Formula	Space group	Case	Method	Remark	Result
Al0.625In0.375N/In0.3125Al0.4375Ga0.25N, pseudomorphic on In0.25Ga0.75N(10−10)	-	-	ML-HSE06+SOC	this method failed a lab check	VBO (In0.375Al0.625N relative to In0.3125Al0.4375Ga0.25N) -0.1 eV
Ca2AlPuO6	P21/c, No. 14	-	ML-r2SCAN and HSE06	-	ε∞ 4.2
BaNiIn6	P4/mmm, No. 123	-	ML-r2SCAN	-	estimated band gap 0.0 eV
orthorhombic perovskite-structured CaTiO3(100)–In(101) interface	-	-	ML-r2SCAN+rVV10 with HSE06 band edges	-	Schottky barrier height for electrons 0.1 eV
Cr(Se2O5)(HSeO3)	P21/c, No. 14	neutral O monovacancy, in the oxygen-rich limit	ML-r2SCAN+U	-	E_form 2.4 eV
In0.3125Al0.5Ga0.1875N/AlN, pseudomorphic on GaN(0001)	-	-	ML-HSE06+SOC	this method failed a lab check	CBO (AlN relative to In0.3125Al0.5Ga0.1875N) 1.7 eV
ZrOS(110) [P213]/CdSe(110) [F-43m] interface	-	-	ML-r2SCAN+rVV10 with HSE06 band edges	-	VBO (ZrOS relative to CdSe) -0.9 eV
amorphous silicon scandium oxynitride (Sc/(Si+Sc) = 0.09, N/(N+O) = 0.33)	-	-	an ML model of a learned potential	-	volumetric mass density 2.6 g cm⁻³
FeGe–4H-SiC(000-1) interface	-	-	ML-r2SCAN with HSE06 band edges	this method failed a lab check	Schottky barrier height for electrons 1.4 eV
TiAl3(001) [I4/mmm] on InGaO3(11-20) [P63/mmc]	-	-	ML-r2SCAN+rVV10 with HSE06 band edges	this method failed a lab check	Schottky barrier height for electrons -0.2 eV
MoSi2N4 monolayer contacted by Fe(110)	-	-	ML-r2SCAN+rVV10 with HSE06 band edges	this method failed a lab check	Schottky barrier height for electrons 0.3 eV
a-Sn0.64Ga0.29Ge0.07O1.855	-	-	ML-r2SCAN+rVV10	a learned potential made the glass	formation energy -1.8 eV/atom
Rh dissolved in Co (hcp) at 650 K	-	-	ML-r2SCAN	-	GB segregation free energy -0.2 eV
SrMgAsI	R-3m, No. 166	-	ML-r2SCAN+rVV10	-	effective mass of holes 1.5 m0
NaAgSiF6	P321	(10-10) surface, from the bulk band edges	ML-r2SCAN	-	E_vac − E_VBM 6.6 eV
barium orthosilicate	Pbam, No. 55	-	ML-r2SCAN	-	effective mass of holes 2.2 m0
a-Ga0.38Ge0.19Se0.43	-	-	an ML model of a learned potential	-	volumetric mass density 4.7 g cm⁻³
Immm Nb3B4(001) on Pm-3m RbCaF3(110)	-	-	ML-r2SCAN+rVV10 with HSE06 band edges	this method failed a lab check	Schottky barrier height for electrons 1.7 eV
MnC2O2Se2 (2L)	-	-	ML-r2SCAN+rVV10	this method failed a lab check	ideal work of separation 0.23 J/m2
langasite-type BNGS	-	Si antisite on the Ba site	ML-r2SCAN with HSE06 band edges	further charges may be stable	transition level ε(0/−1) measured from the VBM 4.5 eV
NaSbO3/La0.5Y0.5Al0.75Ga0.25O3, pseudomorphic on Sr0.5Ca0.5HfO3(001)	-	-	an ML model of a dielectric-dependent hybrid+SOC	this method failed a lab check	CBO (La0.5Y0.5Al0.75Ga0.25O3 relative to NaSbO3) 3.9 eV
amorphous Ti53Hf41Lu6 oxide	-	-	ML-r2SCAN+rVV10	a learned potential made the glass	volumetric mass density 6.7 g cm⁻³
RbTi3Ru2IrSiBi	I-4m2, No. 119	-	ML-PBEsol	-	estimated band gap 0.0 eV
CaInO(GdO3)	Ccc2, No. 37	substitutional Li on the Ca site	ML-r2SCAN with HSE06 band edges	further charges may be stable	transition level ε(0/−1) measured from the VBM 1.1 eV